{"compound": "Ge₂Te₅", "space_group": "R3̄m, No. 166", "method": "ML-r²SCAN+D4", "predicted E_gap [eV]": 0.00}
{"compound": "NpPb₂Cs₃S₆", "space_group": "C2/m, No. 12", "method": "ML-HSE06", "predicted E_gap [eV]": 1.31}
{"compound": "Pd₂Mo₉MnCa₃Na₉O₃₆", "space_group": "P1̄, No. 2", "method": "ML-r2SCAN", "formation energy [eV per atom]": -2.22}
{"compound": "Cr(110)/wolframite-type MgWO₄(1̄11) stack", "method": "ML-r²SCAN+rVV10", "remark": "this method failed a lab check", "work of separation [J/m²]": 1.79}
{"compound": "C₂₂H₃₈F₆MnN₈O₄P", "space_group": "P1̄, No. 2", "method": "ML-r²SCAN+rVV10", "me* [m_e]": 28}
{"compound": "β-Al₀.₇₅In₀.₅Ga₀.₇₅O₃/β-Al₀.₇₅In₀.₂₅GaO₃ on a (001) β-In₀.₂₅Ga₁.₇₅O₃ substrate", "method": "an ML model of a dielectric-dependent hybrid + spin-orbit coupling", "remark": "this method failed a lab check", "VBO (first layer − the second layer) [eV]": 0.07}
{"compound": "Cu₃V₆Mn₆Sr₃O₂₅", "space_group": "P2/c, No. 13", "method": "ML-HSE06", "high-frequency relative permittivity": 5.32}
{"compound": "In₂MgTe₂Se₂", "space_group": "R3̄m, No. 166", "system": "(101̄0) facet", "method": "ML-r²SCAN+rVV10", "ionization energy [eV]": 5.71}